Output of a DFT surrogate for materials that may not exist (not first-principles results).

We ran ML-r2SCAN+rVV10 on glassy In₂₆Se₂₉Te₃₅W₁₀ (remark: a learned potential made the glass) and found that its energy of formation ΔE_f is -0.33 eV atom⁻¹.
When glassy B₀.₄₃Ca₀.₃₈Hf₀.₁₉OxNy (N/(N+O) = 0.07) is calculated with ML-r2SCAN+rVV10 (remark: a learned potential made the glass), the energy of formation ΔE_f is -3.02 eV atom⁻¹.
When glassy La₀.₉₁Zn₀.₀₉O₁.₄₅₅ is calculated with ML-r2SCAN+rVV10 (remark: a learned potential made the glass), the energy of formation ΔE_f is -3.51 eV atom⁻¹.
We ran ML-DFT (r2SCAN) on glassy Hf₆₇N₂₄P₉ (remark: a learned potential made the glass) and found that its energy of formation ΔE_f is -0.95 eV atom⁻¹.
We ran ML-r2SCAN+rVV10 on amorphous Ge53In18S17Te12 (remark: a learned potential made the glass) and found that its energy of formation ΔE_f is -0.06 eV atom⁻¹.
We ran ML-r2SCAN+rVV10 on glassy Hf₀.₇₉Ba₀.₂₁OxNy (N/(N+O) = 0.09) (remark: a learned potential made the glass) and found that its energy of formation ΔE_f is -3.47 eV atom⁻¹.
When amorphous Co56B25Fe19 is calculated with ML-DFT (r2SCAN) (remark: a learned potential made the glass), the energy of formation ΔE_f is -0.01 eV atom⁻¹.
When amorphous Hf67Co18Ti15 oxide is calculated with ML-r2SCAN+rVV10 (remark: a learned potential made the glass), the energy of formation ΔE_f is -3.41 eV atom⁻¹.